Ni<sub>2</sub>Ta<sub>8</sub>O<sub>15</sub> [C2/c, #15] by ML-HSE06 -> Δn 0.34
ordered Al<sub>0.75</sub>In<sub>1.25</sub>Se<sub>3</sub> [P-1, #2] by ML-HSE06, of the electrons alone, at long wavelengths -> Δn 0.12
YBeBO<sub>4</sub> [I-4, #82] by ML-HSE06, of the electrons alone, at long wavelengths -> Δn 0.02
YAl14Sn4P19 [R3m] by ML-r2SCAN, of the electrons alone, at long wavelengths -> Δn 0.06
SrHfF<sub>5</sub> [C2/c, #15] by ML-r2SCAN+U and HSE06 -> Δn 0.05
NiNb<sub>2</sub>O<sub>7</sub> [P2<sub>1</sub>, #4] by ML-HSE06 -> Δn 0.38
H32C25N4O6 [P21] by ML-HSE06 -> Δn 0.15
SrNiTi<sub>2</sub>O<sub>6</sub> [C2/c, #15] by ML-r2SCAN+U and HSE06 -> Δn 0.08